Q: What does ML-HSE06 give for Ga_C in antifluorite CMg₂ (remark: further charges may be stable)?
A: The transition level above valence band (0/-1) is 0.98 eV.